Predictions of a model fitted to DFT:

Fm-3m Au(111) on C2221 Y3TaO7(110)
functional: ML-r2SCAN+rVV10 with HSE06 band edges
remark: this method failed a lab check
electron barrier: 2.18 eV

NdZn(100) (Pm-3m)/ZnS(110) (F-43m) Schottky contact
functional: ML-r2SCAN+rVV10 with HSE06 band edges
remark: this method failed a lab check; 4f levels left out
electron barrier: 1.03 eV

Fm-3m Cu(100) on I41/amd HfSiO4(100)
functional: ML-r2SCAN+rVV10 with HSE06 band edges
remark: this method failed a lab check
electron barrier: 2.55 eV

W(100) (Pm-3n)/BaAgP(10-10) (P63/mmc) Schottky contact
functional: ML-r2SCAN+rVV10 with HSE06 band edges
remark: this method failed a lab check
electron barrier: 0.58 eV

Ru(0001) (P63/mmc)/CuAlO2(01-12) (R-3m) Schottky contact
functional: ML-r2SCAN+rVV10 with HSE06 band edges
remark: this method failed a lab check
electron barrier: 1.69 eV

Dy(0001) (P63/mmc)/ZnSiN2(100) (Pna21) Schottky contact, lattice match 2
functional: ML-r2SCAN+rVV10 with HSE06 band edges
remark: this method failed a lab check; 4f levels left out
electron barrier: 2.15 eV

YSi2(11-20) (P6/mmm)/Mg3NF3(100) (Pm-3m) Schottky contact
functional: ML-r2SCAN+rVV10 with HSE06 band edges
remark: this method failed a lab check
electron barrier: 2.17 eV

TiH2(101) (I4/mmm)/SrO(100) (Fm-3m) Schottky contact
functional: ML-r2SCAN+rVV10 with HSE06 band edges
remark: this method failed a lab check
electron barrier: 1.18 eV

VRh3(100) (Pm-3m)/Ar(110) (Fm-3m) Schottky contact
functional: ML-r2SCAN+rVV10 with HSE06 band edges
remark: this method failed a lab check
electron barrier: 3.46 eV

NiSb(10-10) (P63/mmc)/CuAlSe2(101) (I-42d) Schottky contact
functional: ML-r2SCAN+rVV10 with HSE06 band edges
remark: this method failed a lab check
electron barrier: 1.29 eV

I4/mmm Y2BiO2(001) on I-4 ZnAl2Te4(100)
functional: ML-r2SCAN+rVV10 with HSE06 band edges
remark: this method failed a lab check
electron barrier: 1.52 eV

Ca(110) (Fm-3m)/BaTiO3(110) (P4mm) Schottky contact
functional: ML-r2SCAN+rVV10 with HSE06 band edges
remark: this method failed a lab check
electron barrier: 0.01 eV

Ti5Te4(110) (I4/m)/LaSF(001) (P4/nmm) Schottky contact
functional: ML-r2SCAN+rVV10 with HSE06 band edges
remark: this method failed a lab check
electron barrier: -0.21 eV

CrB(010) (Cmcm)/ZnGeAs2(110) (I-42d) Schottky contact
functional: ML-r2SCAN+rVV10 with HSE06 band edges
remark: this method failed a lab check
electron barrier: 0.61 eV

Ti(0001) (P63/mmc)/Na4OI2(001) (I4/mmm) Schottky contact, lattice match 2
functional: ML-r2SCAN+rVV10 with HSE06 band edges
remark: this method failed a lab check
electron barrier: 0.55 eV

Fm-3m Al(100) on Pnma YFeO3(110)
functional: ML-r2SCAN+rVV10 with HSE06 band edges
remark: this method failed a lab check
electron barrier: 0.83 eV

ScRh3(100) (Pm-3m)/IrP3(100) (Im-3) Schottky contact
functional: ML-r2SCAN+rVV10 with HSE06 band edges
remark: this method failed a lab check
electron barrier: 1.06 eV

P-6m2 TaN(10-10) on I-42m Cu2WS4(001)
functional: ML-r2SCAN+rVV10 with HSE06 band edges
remark: this method failed a lab check
electron barrier: 1.34 eV

Co2FeAl(100) (Fm-3m)/TiO2(110) (P42/mnm) Schottky contact
functional: ML-r2SCAN+rVV10 with HSE06 band edges
remark: this method failed a lab check
electron barrier: 0.51 eV

Cmcm NiB(111) on P2/c InNbO4(11-1)
functional: ML-r2SCAN+rVV10 with HSE06 band edges
remark: this method failed a lab check
electron barrier: 1.37 eV

YbIn(110) (Pm-3m)/SrO(100) (Fm-3m) Schottky contact
functional: ML-r2SCAN+rVV10 with HSE06 band edges
remark: this method failed a lab check
electron barrier: 0.75 eV

Hf5Ge3(10-10) (P63/mcm)/BeAl2O4(100) (Pnma) Schottky contact
functional: ML-r2SCAN+rVV10 with HSE06 band edges
remark: this method failed a lab check
electron barrier: 3.86 eV

P4/mmm PdHg(111) on F-43m CdS(110)
functional: ML-r2SCAN+rVV10 with HSE06 band edges
remark: this method failed a lab check
electron barrier: 0.49 eV

Co2FeAl(110) (Fm-3m)/CaSnO3(001) (Pnma) Schottky contact
functional: ML-r2SCAN+rVV10 with HSE06 band edges
remark: this method failed a lab check
electron barrier: 0.38 eV